The ML-estimated relative permittivity of HgH is generally given as 10.

By comparison, the ML-estimated static dielectric constant ε_s of V0.1Ta0.9AgO3 is 230.

% NbPrSr₂O₆ (C2/m, No. 12): ML-estimated static dielectric constant = 25

Mg₁.₈Fe₀.₂₂Si₀.₇₅Ge₀.₂₅O₄: ML-estimated static dielectric constant = 9

Parameter used for MoMgCa₂O₆ — ML-estimated static relative permittivity: 19